ML estimates for possibly hypothetical materials (not simulated directly):

According to ML-r2SCAN+rVV10, a-Sn-Zn-Al-O (cation ratio Sn:Zn:Al = 68:28:4) (remark: a learned potential made the glass) has an avg. CN of cations of 5.4.